Approximate values from a learned model for real and hypothetical materials.

Ca4Ge2Li6Se2SrTe2 (R-3m, rhombohedral) was studied in ML-r²SCAN, where its formation energy equals -1.28 eV/atom. Y4SeS3 (Pm-3m) was studied in ML-vdW-DF3-opt2, where its formation energy equals -2.13 eV/atom. the scandium boride Sc3B2 (P2_1/c, monoclinic) was studied in ML-r²SCAN, where its formation energy equals -0.45 eV/atom. Within ML-r²SCAN, As2CuLa6Ni2P8 (Cmce, orthorhombic) is found to have a formation energy of -1.26 eV/atom.